Machine-learning estimates, not calculations

Within ML-HSE06, Be on Al's site next to W on Al's site in alpha-Al2O3 in R-3c is found to have a pair binding energy ((Be_Al-W_Al)^2+ from Be_Al^- + W_Al^3+, > 0 is attractive) of 1.71 eV.
Within ML-predicted HSE06, Ca on Zr's site next to interstitial O in monoclinic ZrO2 in P21/c is found to have a pair binding energy ((Ca_Zr-O_i)^+ from Ca_Zr^0 + O_i^+, > 0 is attractive) of 1.29 eV.
A vanadium interstitial defect adjacent to a silicon-on-indium substitution in bixbyite In2O3 was studied in surrogate HSE06, where its pair binding energy (neutral defects, > 0 is attractive) equals 0.58 eV.
Ga on Cd's site next to interstitial C in zinc-blende CdTe in F-43m was studied in ML-HSE06, where its pair binding energy (Fermi level at the conduction band minimum, > 0 is attractive) equals 0.34 eV.